{"compound": "PdAgAu2Si2", "space_group": "P-3m1, No. 164", "method": "ML-r2SCAN", "predicted band gap including spin-orbit coupling [eV]": 0.00}